Within ML-r2SCAN+rVV10 shifted to the HSE06 gap, H26RhC29N3Cl6 (space group Fd-3) is found to have a coefficient of direct absorption for 589 nm light of 0.0 per μm.
Within ML-DFT (r2SCAN), trigonal InTiNbO₆ (space group P3̄1c, trigonal) is found to have a cohesive energy E_c of 6.12 eV/atom.